Machine-learning estimates, not calculations

Formula	Space group	System	Theory	Result
MgO	-	zinc replacing magnesium neighboring arsenic replacing magnesium (Zn_Mg–As_Mg)	estimated DFT-HSE06	E_bind (As_Mg^- + Zn_Mg^0 → (As_Mg–Zn_Mg)^-, energy released on pairing) 0.4 eV
monoclinic ZrO2	P21/c	interstitial Cr next to interstitial F	ML-DFT-HSE06	E_bind (neutral defects, energy released on pairing) 3.13 eV
α-quartz SiO2	P3221	Ba on Si's site next to interstitial Cu	ML-DFT-HSE06	E_bind (Ba_Si^2- + Cu_i^+ → (Ba_Si–Cu_i)^-, energy released on pairing) 3 eV
GaN	-	hafnium replacing gallium neighboring carbon replacing gallium (Hf_Ga–C_Ga)	ML-DFT-HSE06	E_bind (C_Ga^+ + Hf_Ga^+ → (C_Ga–Hf_Ga)^2+, energy released on pairing) 0.04 eV
ZnO	-	strontium replacing zinc neighboring beryllium replacing zinc (Sr_Zn–Be_Zn)	ML-DFT-HSE06	E_bind (E_F at the CBM, energy released on pairing) 0.32 eV
diamond cubic Si	Fd-3m	Al on Si's site next to Bi on Si's site	ML-DFT-HSE06	E_bind (neutral defects, energy released on pairing) 1.78 eV
alpha-Al2O3	-	rhenium replacing aluminum neighboring aluminum on the oxygen site (Re_Al–Al_O)	ML-DFT-HSE06	E_bind (Al_O^- + Re_Al^0 → (Al_O–Re_Al)^-, energy released on pairing) 2.34 eV
AlN	-	antimony replacing aluminum neighboring chlorine replacing nitrogen (Sb_Al–Cl_N)	surrogate DFT-HSE06	E_bind (Cl_N^0 + Sb_Al^0 → (Cl_N–Sb_Al)^0, energy released on pairing) 2.19 eV
monoclinic HfO2	P21/c	interstitial copper atom neighboring a hafnium vacancy (Cu_i–V_Hf)	estimated DFT-HSE06	E_bind (neutral defects, energy released on pairing) 6.87 eV
Cu2O	Pn-3m	Mn on Cu's site next to a vacancy of O	ML-estimated DFT-HSE06	E_bind (Mn_Cu^0 + V_O^0 → (Mn_Cu–V_O)^0, energy released on pairing) 0.17 eV
monoclinic Ga2O3	-	antimony replacing gallium neighboring fluorine replacing oxygen (Sb_Ga–F_O)	ML-predicted DFT-HSE06	E_bind (F_O^+ + Sb_Ga^0 → (F_O–Sb_Ga)^+, energy released on pairing) 0.44 eV
3C-SiC	-	carbon vacancy neighboring molybdenum replacing silicon (V_C–Mo_Si)	estimated DFT-HSE06	E_bind (Mo_Si^0 + V_C^0 → (Mo_Si–V_C)^0, energy released on pairing) 2.83 eV